These calculated values have been blurred a little, so none is exact.

Entry for Ge on In's site next to Sn on In's site in bixbyite In2O3 (Ia-3): approximate HSE06 binding energy (neutral pair from neutral constituents, positive if bound) = -0.44 eV.
If approximate HSE06 is used for lanthanum substituting for zirconium next to yttrium substituting for zirconium in monoclinic ZrO<sub>2</sub> (P2<sub>1</sub>/c, No. 14), the resulting binding energy (neutral pair from neutral constituents, positive if bound) is about 0.97 eV.
For calcium substituting for gallium next to fluorine at an interstitial site in wurtzite GaN (P6<sub>3</sub>mc, No. 186) (remark: Ca_Ga–F_i(0) can rearrange into a lower defect; Ca_Ga–F_i can rearrange into a lower defect; F_i can rearrange into a lower defect), the binding energy (neutral pair from neutral constituents, positive if bound) expected from approximate HSE06 is about 1.52 eV.
Note that the approximate HSE06 binding energy (neutral pair from neutral constituents, positive if bound) for magnesium substituting for gallium next to a gallium vacancy in cubic GaAs (remark: Mg_Ga–v_Ga(0) can rearrange into a lower defect; the host may rearrange around Mg_Ga–v_Ga(0); Mg_Ga–v_Ga can rearrange into a lower defect; v_Ga can rearrange into a lower defect) is 0.96 eV.
Next is carbon substituting for oxygen next to tin substituting for gallium in beta-Ga<sub>2</sub>O<sub>3</sub> (C2/m, No. 12), where approximate HSE06 puts the binding energy (neutral pair from neutral constituents, positive if bound) at about 1.54 eV.
The table lists the approximate HSE06 binding energy (neutral pair from neutral constituents, positive if bound) for antisite arsenic on the boron sublattice next to antisite arsenic on the boron sublattice in cubic BAs as -0.14 eV.
With the approximate HSE06 functional, the binding energy (neutral pair from neutral constituents, positive if bound) for calcium substituting for zirconium next to fluorine substituting for oxygen in m-ZrO<sub>2</sub> (remark: the host may rearrange around Ca_Zr(0)) works out to about 4.7 eV.
Within the approximate HSE06 approximation, the binding energy (neutral pair from neutral constituents, positive if bound) for sulfur substituting for carbon next to oxygen at an interstitial site in 4H-SiC takes the value 2.75 eV.
Checked the approximate HSE06 binding energy (neutral pair from neutral constituents, positive if bound) for a substitutional platinum dopant next to a substitutional sulfur dopant in diamond cubic Si and got about 1.60 eV.
The short answer is that the approximate HSE06 binding energy (neutral pair from neutral constituents, positive if bound) for C on P's site next to C on P's site in zinc-blende InP (F-43m) (remark: the host may rearrange around C_P–C_P(0)) is about 0.81 eV.
The table lists the approximate HSE06 binding energy (neutral pair from neutral constituents, positive if bound) for a substitutional boron dopant next to a substitutional nitrogen dopant in cubic C (Fd-3m, No. 227) as 5.15 eV.
The entry for a substitutional indium dopant next to a substitutional tin dopant in diamond-cubic Ge records the approximate HSE06 binding energy (neutral pair from neutral constituents, positive if bound) as 0.0 eV.
In the approximate HSE06 description of C on Si's site next to interstitial C in 4H-SiC (P63mc), the binding energy (neutral pair from neutral constituents, positive if bound) is about 3.49 eV.
The binding energy (neutral pair from neutral constituents, positive if bound) that approximate HSE06 assigns to carbon substituting for silicon next to sodium at an interstitial site in α-quartz SiO<sub>2</sub> (remark: C_Si–Na_i can rearrange into a lower defect) is about 2.22 eV.
Approximate HSE06 predicts the binding energy (neutral pair from neutral constituents, positive if bound) for Hf on Zr's site next to Ti on Zr's site in monoclinic ZrO2 (P21/c) to be about -0.19 eV.
